| crystal | space group | functional | remark | highest Γ-point phonon frequency [cm^-1] |
|---|---|---|---|---|
| CuGeH$_3$F$_3$ | P-1 | ML-r²SCAN | without LO-TO splitting | 2584 |
| Zn(OH)Cl | P6$_3$mc | ML-r²SCAN | without LO-TO splitting | 3775 |
| RbReO$_4$ (rubidium perrhenate) | P2$_1$3 | ML-PBE0 | without LO-TO splitting | 1020 |
| Cu$_4$TiTe$_4$ | P-43m | ML-r2SCANh | without LO-TO splitting | 285 |
| Ti$_3$GeO$_8$ | P2/m | ML-HSE | without LO-TO splitting | 838 |
| CaScCF | I4$_1$/a | ML-r2SCANh | without LO-TO splitting | 597 |
| Ca$_4$SnBi$_4$ | P2$_1$2$_1$2$_1$ | ML-r²SCAN | without LO-TO splitting | 198 |
| Bi$_3$YO$_6$ | Cmc2$_1$ | ML-r2SCANh | without LO-TO splitting | 607 |
| Zr2Ir2GaSb | I-42d | ML-r²SCAN | without LO-TO splitting | 229 |
| Rb$_2$KSbF$_6$ | R3 | ML-r²SCAN | without LO-TO splitting | 475 |
| BaGeTa2O8 | C2/m | ML-r²SCAN | without LO-TO splitting | 902 |
| Ba$_2$TlWO$_6$ | Pmn2$_1$ | ML-r²SCAN | without LO-TO splitting | 812 |
| CaB$_2$C$_{14}$ | Fmm2 | ML-r²SCAN | without LO-TO splitting | 1524 |
| LiTiF$_4$ | Pbcn | ML-r2SCAN+U | without LO-TO splitting | 620 |
| CuSi$_2$BAs$_4$ | I-4 | ML-r2SCAN+rVV10 | without LO-TO splitting | 558 |
| Zn$_2$SnGeN$_4$ | Pc | ML-r2SCANh | without LO-TO splitting | 758 |
| BaAl$_2$O$_4$ (barium aluminum oxide) | P2$_1$/c | ML-r²SCAN | without LO-TO splitting | 909 |
| VCl7 | R-3c | ML-r2SCAN+rVV10 | without LO-TO splitting | 413 |
| H11C8S3N5 | P21/c | ML-r2SCAN+rVV10 | without LO-TO splitting | 3554 |
| CaSnO$_3$ (calcium metastannate) | I4/mcm | ML-r²SCAN | without LO-TO splitting | 752 |
| Sn3TlSe2 | I4132 | ML-r²SCAN | without LO-TO splitting | 150 |
| CoBi$_2$O$_4$ | P4$_2$/m | ML-r2SCAN+U | without LO-TO splitting | 621 |
| Li$_2$RaTiSe$_2$S$_2$ | Fmm2 | ML-r2SCAN+rVV10 | without LO-TO splitting | 453 |
| MgGe(AlO3)2 | P-1 | ML-r2SCAN+U | without LO-TO splitting | 870 |